* RuCd2H6 (R-3), (0001) surface, from the bulk band edges: ML-HSE06 E_vac − E_VBM 6.16 eV
* Ba2ZnGe (No. 11), (101)-oriented surface: ML-PBEsol work function 2.20 eV
* film of BaB2O4(11-20) [R3c] on SrO(100) [Fm-3m], coincidence cell 2: ML-r2SCAN+rVV10 with HSE06 band edges VBM of the film relative to the substrate -1.73 eV
* BaMgInGe2 (No. 119), (001)-oriented surface: ML-r2SCAN surface energy per unit area 0.61 J m⁻²
* Ag2MgSiSe2S2 (C2): ML-G0W0 with spin-orbit coupling estimated VBM–CBM gap 2.53 eV
* a-Hf0.6Ta0.4S1.34N0.57 on top of Si: ML-r2SCAN with hybrid band edges (remark: a learned potential made the glass; this method failed a lab check) CBM of the insulator relative to the semiconductor 0.67 eV
* CsK2InCl4 (No. 10): ML-HSE06 estimated VBM–CBM gap 4.22 eV
* CaLaMg4Pt2 (Amm2): ML-r2SCAN bulk modulus 58 GPa